Compound  Functional  Remark  W_sep [J/m²]
CoAl(110) bonded to Y-terminated YB2(11−21)  ML-r2SCAN+rVV10  this method failed a lab check  2.59